Surrogate-model predictions for known or invented materials.

ML-r²SCAN run on BeZn3Si3SnP8 (100) surface (I-4, #82), from the bulk band edges finished: ionization potential (IP) = 5.59 eV
ML-HSE run on FeSb2S4 (001) surface (Pnma, #62), from the bulk band edges finished: ionization potential (IP) = 5.75 eV
ML-HSE run on BaTeS3 (Pnma), (201) surface, from the bulk band edges finished: ionization potential (IP) = 5.43 eV
ML-r2SCAN+rVV10 run on SrI2 (10-10) surface (P-3m1, #164), from the bulk band edges finished: ionization potential (IP) = 6.72 eV
ML-HSE run on Ge2SiS6 (I212121), (010) surface, from the bulk band edges finished: ionization potential (IP) = 7.12 eV
ML-r2SCAN+rVV10 run on UCu2Na2S4 (10-1) surface (P2, #3), from the bulk band edges finished: ionization potential (IP) = 4.22 eV
ML-HSE run on Nb2O9C2 (001) surface (C2/m, #12), from the bulk band edges finished: ionization potential (IP) = 9.29 eV
ML-r²SCAN run on Sc2MgO4 (111) surface (Fd-3m, #227), from the bulk band edges finished: ionization potential (IP) = 4.35 eV
ML-HSE run on Cd2MgSe3 (C2/m), (110) surface, from the bulk band edges finished: ionization potential (IP) = 6.04 eV
ML-r2SCAN+rVV10 run on MgY2S4 (111) surface (Fd-3m, #227), from the bulk band edges finished: ionization potential (IP) = 5.22 eV
ML-r2SCAN+U run on CrCaF6 (010) surface (C2/m, #12), from the bulk band edges finished: ionization potential (IP) = 8.52 eV
ML-r²SCAN run on BiFe3O7 (001) surface (P-1, #2), from the bulk band edges finished: ionization potential (IP) = 6.36 eV
ML-HSE run on Li6Te2O7 (010) surface (P-1, #2), from the bulk band edges finished: ionization potential (IP) = 6.15 eV
ML-HSE run on CaBa2O3 (010) surface (Fddd, #70), from the bulk band edges finished: ionization potential (IP) = 3.93 eV
ML-HSE run on SnSrSiS5 (110) surface (C2/c, #15), from the bulk band edges finished: ionization potential (IP) = 7.06 eV
ML-r²SCAN run on Sc10S19 (001) surface (P42/n, #86), from the bulk band edges finished: ionization potential (IP) = 5.80 eV